# Approximate values from a learned model (not first-principles results)

compound & symmetry & case & functional & remark & result \\
\hline
TaNb$_2$Al & Cmcm, No. 63 & - & ML-r2SCAN & - & permittivity at 633 nm (ε2) 25.1 \\
CdTi(SO4)3 & R3c & - & ML-r2SCAN & - & highest polar longitudinal frequency 1332 cm-1 \\
C$_8$H$_{18}$ClCuN$_2$O$_4$ & Fdd2, No. 43 & - & ML-r2SCAN with spin–orbit coupling & - & valence spin splitting 0.24 meV \\
Ag$_2$HgSiS$_4$ & Pmn2$_1$, No. 31 & fluorine substituting for sulfur, at the defect's most favorable μ limit & ML-r2SCAN with HSE06 band edges & further charges may be stable & formation energy with Fermi level at valence band top (charge 0) 1.41 eV \\
CuSb$_2$F$_{12}$ & P$\bar{1}$, No. 2 & - & ML-r2SCAN+rVV10 shifted to the HSE06 gap & - & birefringence at long wavelengths 0.0216 \\
Ba$_4$Li$_3$Ni$_2$Ir & C2/m, No. 12 & - & ML-r2SCAN & - & absorption of a small sphere in water (700 to 1350 nm) 7.94 μm²/μm³ \\
Mo8Ir8Pd7Pt & I4mm & - & ML-r2SCAN & - & elastic constant (C66) 121.1 GPa \\
CaMo6Se8 & P21/c & - & ML-r2SCAN+rVV10 & - & net magnetic moment 0.000 μB per atom \\
AgAlF$_5$ & C2/c, No. 15 & - & ML-r2SCAN+U & - & vibrational free energy (200 K) 43.4 meV/atom \\
Ca$_9$Ta$_{15}$Nb$_2$Ge$_{39}$Ir & Pm$\bar{3}$n, No. 223 & - & ML-r2SCAN & - & states at the Fermi level 0.370 per eV per atom \\
Ba$_3$ScP$_3$ & Pmmm, No. 47 & - & ML-r2SCAN with spin–orbit coupling & - & conduction spin splitting 0.0 meV \\
LaRh$_3$SiB & Cmcm, No. 63 & - & ML-r2SCAN & - & volume 16.1 Å³ per atom \\